{"compound": "MnTe(0001) [P63/mmc]/SiGe(110) [F-43m] heterostructure", "method": "ML-r2SCAN+rVV10 with HSE06 band edges", "valence band offset (MnTe relative to SiGe) [eV]": -0.1}
{"compound": "Fm-3m PbS(110) on P42/m PdS(001)", "method": "ML-r2SCAN+rVV10 with HSE06 band edges", "valence band offset (PbS relative to PdS) [eV]": 0.7}
{"compound": "Ibam Ba2ZnAs2(010) on R-3c TeO3(10-11)", "method": "ML-r2SCAN+rVV10 with HSE06 band edges", "valence band offset (Ba2ZnAs2 relative to TeO3) [eV]": 3.0}
{"compound": "Pm-3m KMgF3(100) on Pnna SnWO4(010)", "method": "ML-r2SCAN+rVV10 with HSE06 band edges", "valence band offset (KMgF3 relative to SnWO4) [eV]": -4.0}